Surrogate-model predictions

compound	symmetry	case	functional	remark	result
wurtzite GaN	P6_3mc	(In(Ga) + Zr(Ga)) complex	ML-hybrid DFT (HSE06)	-	Eb for neutral defects (energy released on pairing) 0.02 eV
polar orthorhombic HfO2	Pca2_1	(La(Hf) + V(Hf)) complex	estimated hybrid DFT (HSE06)	shallow levels aren't counted	(2-/3-) charge transition level above the VBM 1.99 eV
4H-SiC	P6_3mc	(Ge(Si) + Si(i)) complex	estimated hybrid DFT (HSE06)	-	Eb for Ge(Si)^{×} + Si(i)^{×} → (Ge(Si)-Si(i))^{×} (energy released on pairing) -0.11 eV
beta-Ga2O3	-	(Ge(Ga) + W(Ga)) complex	ML-predicted hybrid DFT (HSE06)	-	Eb for neutral defects (energy released on pairing) -0.05 eV